Estimates, from a fitted model

For each compound: ML-estimated Debye temperature [K]; ML-estimated formation enthalpy [eV/atom]
Ag0.1Rh0.97S1.9 = 320, -0.49
Ni3Si2Te6 = 184, -0.27
K2Ni3H8 = 399, -0.15
Zr4Pt2O = 204, -1.55
Ba2Ti2Sb2OF2 = 235, -2.42
Hg2Mn2Cd7 = 172, -0.01
CeNbZr = 175, -0.05
Nd4Mn1.55Si0.5Ag1.25Ge3.5 = 279, -0.74
HfNiSb2 = 264, -0.58
PrSn2 = 221, -0.73
DyRu2P2 = 372, -1.07
Hf0.19Zr0.81Zn2 = 322, -0.39
LaNi4As12 = 351, -0.39
Cu3Sn0.38Sb0.62S4 = 289, -0.33
CsTa2C (space group #166) = 197, -0.22
Li0.35K0.65OH = 354, -1.57